ML-r²SCAN predicts that TaTi2In4Pt5 (P4/mmm) has a 44 component of the elastic stiffness tensor in Voigt notation of 49.9 GPa. ML-r²SCAN with spin–orbit coupling predicts that tetragonal calcium tellurate (I41/amd, No. 141) has a valence-band spin-splitting energy of 0.00 meV. ML-r²SCAN with HSE06's shift predicts that SiKPOx glass (Si:K:P = 70:20:10) (remark: a learned potential made the glass; this method failed a lab check) has a n at 633 nm of 1.467. ML-r²SCAN predicts that ThNb (Cmcm) has a minimum Drude plasma frequency over polarization directions of 4.15 eV. ML-HSE06 with spin–orbit coupling gives the ZnCdSe (18.75% Zn)/indium arsenide heterojunction, pseudomorphic on GaSb(110) an estimated E_g(Zn0.1875Cd0.8125Se) of 1.42 eV. ML-r²SCAN+rVV10 predicts that cubic TiCa4As4 (P-43n, No. 218) has a bulk-to-shear modulus ratio of 1.85. ML-r²SCAN predicts that DyMg2Zr8Mn2Pd10 (C2/m) has a T_Debye of 276 K. ML-r²SCAN gives tetragonal Sr2In4Ge3Bi (P-4m2, No. 115) a 12 component of the elastic stiffness tensor in Voigt notation of 50 GPa. ML-r²SCAN+U predicts that rhombohedral BaCo2Sb2O8 (R-3, No. 148) has an estimated a_V (lowest direct gap) of -0.13 eV. ML-r²SCAN with spin–orbit coupling predicts that orthorhombic Ge2CdUO8 (Cmmm, No. 65) has a CB spin-splitting coefficient α of 0.0000 eV Å. ML-r²SCAN gives Sc3ZrFe8 (R3m) a bulk resistivity times mean free path along the axis where the product is largest of 24.0 ×10⁻¹⁶ Ω m². ML-r²SCAN+U predicts that orthorhombic nickel rhodite (Imma, No. 74) has a mean phonon frequency of 379 1/cm. ML-r²SCAN+rVV10 predicts that monoclinic Bi4ZnBeSe8 (C2/m, No. 12) has a 44 component of the elastic stiffness tensor in Voigt notation of 16.2 GPa. ML-r²SCAN with spin–orbit coupling gives trigonal Ca2BaI6 (P-31m, No. 162) a valence-band spin-splitting energy of 0.00 meV. ML-r²SCAN gives orthorhombic InPdLa (Pnma, No. 62) an optical reflectivity R at 650 nm of 55.4 %. ML-r²SCAN predicts that trigonal Sc3GeTe2 (P-3m1, No. 164) has a real part of the dielectric constant at a wavelength of 633 nm of 6.0. ML-r²SCAN+rVV10 predicts that hexagonal ZnCuRh2Ba4 (P-6m2, No. 187) has an RMS Fermi velocity of 3.19 ×10⁵ m/s. ML-r²SCAN+U gives orthorhombic Ga2Si2O7 (Fdd2, No. 43) an estimated direct band gap of 4.67 eV. ML-r²SCAN predicts that the (11-1) surface of CaTiO3 (C2/c) has an estimated surface band gap of 3.59 eV. ML-r²SCAN predicts that SrSc5Ga3 (P63/mcm) has an RMS Fermi velocity of 2.27 ×10⁵ m/s. ML-r²SCAN with spin–orbit coupling gives orthorhombic thallium(I) orthovanadate (Imm2, No. 44) a spin splitting of the conduction band of 39.1 meV. ML-r²SCAN gives triclinic Tm2AsCIN2O7 (P-1, No. 2) (remark: 4f levels left out) a linear pressure coefficient of E_g of -37 meV/GPa. ML-r²SCAN gives rhombohedral CsMgN3O6 (R3, No. 146) a maximum energy harvesting figure of merit of 0.27 GPa. ML-r²SCAN predicts that CaVCo2Ir3Au (Pbam) has an RMS Fermi velocity of 3.10 ×10⁵ m/s. ML-r²SCAN+rVV10 gives Ba2Ca3Mg4Bi5As (Cmc21) (at 300 K) a lattice thermal conductivity at a crystallite size of 100 nm of 0.92 W/(m K). ML-r²SCAN+rVV10 gives the P42/nmc Nb4O5(100)/P-31m lithium hexafluorozirconate (20-21) interface a shortest interatomic distance across the interface of 1.98 Å. ML-r²SCAN gives cubic GaMnRuSi (F-43m, No. 216) a cohesion energy calculated with SO coupling of 4.49 eV/atom. ML-r²SCAN with spin–orbit coupling gives monoclinic PtMgAl2O6 (P21/c, No. 14) a VB spin-splitting coefficient α of 0.0000 eV Å. ML-r²SCAN gives hexagonal Zn4PtDy (P6/mmm, No. 191) a plasma frequency along the direction where it is lowest of 4.42 eV. ML-r²SCAN predicts that hexagonal aluminium phosphite (P63/m, No. 176) has a linear pressure coefficient of E_g of 50 meV/GPa. ML-r²SCAN predicts that a (11-2)-oriented surface of monoclinic ScP5 (P21/m, No. 11) has an estimated surface band gap of 0.12 eV. ML-r²SCAN predicts that orthorhombic Ga4Sc4Ge3Te (Pnma, No. 62) has a minimum Drude plasma frequency over polarization directions of 1.97 eV.